Machine-learning estimates, not calculations

formula  method  remark  work of separation [J/m²]
tetragonal TaAs(001)/orthorhombic V3B4(001) interface  ML-estimated r2SCAN+rVV10  -  4.86
orthorhombic Nb2C(201)/hexagonal Tb(0001) interface  ML-estimated r2SCAN+rVV10  -  3.68
P63/mmc PdTe(10-10) on R-3 ZnGeO3(0001)  ML-estimated r2SCAN+rVV10  this method failed a lab check: work of separation  0.44
hexagonal MgB2(10-10)/tetragonal NbP(103) interface  ML-estimated r2SCAN+rVV10  -  3.18
Pm-3m HoMg(100) on I4/mmm Pt2Si(100)  ML-estimated r2SCAN+rVV10  -  3.77
trigonal Pr2O2S(01-11)/tetragonal Zr3GeO8(101) interface  ML-estimated r2SCAN+rVV10  -  1.56
P3112 V6C5(0001) on Fm-3m PtIn2(110)  ML-estimated r2SCAN+rVV10  -  2.72
cubic LaMg2(100)/AlB2-type YSi2(10-10) interface  ML-estimated r2SCAN+rVV10  -  2.07
rhombohedral Sb(01-15)/orthorhombic Ag2BaSnSe4(010) interface  ML-estimated r2SCAN+rVV10  this method failed a lab check: work of separation  0.32
cubic Ir(100)/CaFe2O4-type SrY2O4(001) interface  ML-estimated r2SCAN+rVV10  this method failed a lab check: work of separation  1.94
rutile RuO2(101)/B2 TiRe(100) interface  ML-estimated r2SCAN+rVV10  -  4.41
tetragonal Pr2O2Te(101)/tetragonal BaS3(100) interface  ML-estimated r2SCAN+rVV10  -  0.88
P4/mmm PdHg(110) on P63/mmc AuSn(10-10)  ML-estimated r2SCAN+rVV10  -  1.5
fcc Cu(111)/cubic Ar(111) interface  ML-estimated r2SCAN+rVV10  this method failed a lab check: work of separation  0.22
tetragonal CuInS2(101)/trigonal SnSe2(0001) interface  ML-estimated r2SCAN+rVV10  -  0.27
orthorhombic VB(010)/L10 MnPt(101) interface  ML-estimated r2SCAN+rVV10  -  4.52